Surrogate-model predictions

formula	space group	system	theory	remark	result
3C-SiC	F-43m	F on Si's site next to P on C's site	ML-estimated HSE06	shallow levels aren't counted	energy of the +1/0 transition above the valence band top 1.38 eV
alpha-quartz SiO2	-	1NN complex of Cu at a site normally held by Si with interstitial Cu	estimated HSE06	-	reaction energy gain for Cu_Si(-3) + Cu_i(-1) → Cu_Si–Cu_i(-4) 0 eV